Machine-learning estimates, not calculations

Crystal	Symmetry	System	Method	Result
C	Fd-3m	P on C's site next to interstitial Ni	surrogate HSE06	association energy (energy released on pairing) for P_C⁰ + Ni_i¹⁻ ⇌ (P_C–Ni_i)¹⁻ 2.24 eV
ordered Hf0.5Zr0.5O2	#7	Ca_Hf-P_O complex, ordered mixed crystal	ML-HSE06	association energy (energy released on pairing) for Ca_Hf²⁻ + P_O¹⁻ ⇌ (Ca_Hf–P_O)³⁻ -0.42 eV
bixbyite scandia	-	Ba_Sc-Li_i complex	surrogate HSE06	association energy (energy released on pairing) for Ba_Sc¹⁻ + Li_i¹⁺ ⇌ (Ba_Sc–Li_i)⁰ 0.36 eV
wurtzite beryllia	-	B_Be-Cu_i complex	ML-HSE06	association energy (energy released on pairing) for Fermi level in the middle of the gap -0.37 eV
zircon-type hafnium orthosilicate	-	V_Si-Ni_i complex	ML-predicted HSE06	association energy (energy released on pairing) for V_Si⁴⁻ + Ni_i⁰ ⇌ (V_Si–Ni_i)⁴⁻ 1.64 eV
2H-WSe2	P63/mmc	Be on W's site next to interstitial Na	surrogate HSE06	association energy (energy released on pairing) for Be_W¹⁻ + Na_i¹⁺ ⇌ (Be_W–Na_i)⁰ 0.69 eV
4H-SiC	P63mc	As on C's site next to Ti on Si's site	ML-HSE06	association energy (energy released on pairing) for neutral defects 1.26 eV
silicon (Si)	-	Ag_Si-Al_Si complex	ML-estimated HSE06	association energy (energy released on pairing) for Fermi level in the middle of the gap 0.8 eV
hafnia (HfO2)	#29	Ca_Hf-Y_Hf complex	ML-estimated HSE06	association energy (energy released on pairing) for Fermi level at the conduction band minimum -0.3 eV
α-aluminum oxide	-	C_i-Li_i complex	estimated HSE06	association energy (energy released on pairing) for C_i⁰ + Li_i¹⁺ ⇌ (C_i–Li_i)¹⁺ 0.57 eV
copper(I) oxide (Cu2O)	#224	V_O-N_i complex	estimated HSE06	association energy (energy released on pairing) for Fermi level at the conduction band minimum 0.96 eV
gallium(III) nitride (GaN)	-	Ca_Ga-C_i complex	ML-HSE06	association energy (energy released on pairing) for Ca_Ga¹⁻ + C_i¹⁺ ⇌ (Ca_Ga–C_i)⁰ 1.02 eV